Estimates for ideal, clean interfaces

1. cubic CaS(100)/tetragonal ZnAl2Se4(100) junction: estimated r2SCAN+rVV10 ideal work of separation 0.3 J/m²
2. cubic Co2FeAl(100)/hexagonal LaGa2(10-11) junction: estimated r2SCAN+rVV10 ideal work of separation 3.3 J/m²
3. Im-3m Li(100) on Fm-3m Al(111): estimated r2SCAN+rVV10 ideal work of separation 1.3 J/m²
4. I4/mmm MoSi2(101) on F-43m InSb(110): estimated r2SCAN+rVV10 (remark: this method failed a lab check: work of separation) ideal work of separation 1.2 J/m²
5. tetragonal YSi2(103)/orthorhombic CaAg(010) junction: estimated r2SCAN+rVV10 ideal work of separation 1.4 J/m²
6. I-42d ZnSnP2(100) on P4/nmm Ba2OTe(001): estimated r2SCAN+rVV10 ideal work of separation 0.3 J/m²
7. orthorhombic Ru4Si3(001)/cubic HfN(100) junction: estimated r2SCAN+rVV10 ideal work of separation 3.2 J/m²
8. zinc blende-type BN(110) covered by Cu(111): estimated r2SCAN+rVV10 (remark: this method failed its lab check) ideal work of separation 1.2 J/m²
9. hexagonal Hf(10-11)/cubic TbTe(100) junction: estimated r2SCAN+rVV10 ideal work of separation 1.8 J/m²
10. Pm-3m VRh3(110) on Im-3m Fe(110): estimated r2SCAN+rVV10 ideal work of separation 4.8 J/m²
11. tetragonal CuAu(101)/tetragonal Ni3P(101) junction: estimated r2SCAN+rVV10 ideal work of separation 2.7 J/m²
12. orthorhombic Pt2Ge3(100)/tetragonal Pr2O2Te(101) junction: estimated r2SCAN+rVV10 (remark: this method failed a lab check: work of separation) ideal work of separation 1.2 J/m²